AgMg(110)/orthorhombic perovskite-type LaGaO₃(120) interface by ML-r2SCAN+rVV10 (remark: this method failed a lab check) => work of separation 1.34 J/m²
Sb₂Se₃(100) with a cubic TaN(100) overlayer by ML-r2SCAN+rVV10 with HSE06 band edges (remark: this method failed a lab check) => electron barrier 0.27 eV
rubidium tantalum nickel selenide (Rb₂TaNiSe₄) [Fddd, #70], Sr_Rb, in the growth that favours it most by ML-r2SCAN with HSE06 band edges (remark: further charges may be stable) => formation energy with Fermi level in mid gap 0.88 eV
AuZn/GaAs(100) interface by ML-r2SCAN meta-GGA => interface energy 0.74 J/m²
VSbSe₅ [C2/c, #15], at 300 K by ML-r2SCAN meta-GGA => isotopically pure lattice thermal conductivity 1.14 W/(m K)
Pt3Sn on ZnO(0001) by ML-r2SCAN meta-GGA => interface energy 1.01 J/m²
crystalline PtTa on amorphous HfO2 with 4.5 O/nm² between them by ML-r2SCAN meta-GGA (remark: a learned potential made the glass) => unrelaxed work of separation 3.59 J/m²
Th3SiBi2 [P-3m1], (20-21) surface by ML-r2SCAN meta-GGA => work function 3.50 eV
LaScO3/LaLuO3 on Ba0.5Pb0.5TiO3(001) by an ML model of a dielectric-dependent hybrid with spin–orbit coupling (remark: this method failed a lab check) => electron barrier from the first layer into the second 0.76 eV
Rb2Li2CeO4 [C2/m] by ML-r2SCAN+U => shear modulus 28.5 GPa
yttrium vanadium oxide (Y₅V₂O₁₂) [P-1, #2] by ML-r2SCAN+U => energy of formation -3.52 eV per atom
4H SiC(11-20)/B₆As(10-11) by ML-r2SCAN+rVV10 (remark: this method failed a lab check) => work of separation 3.80 J/m²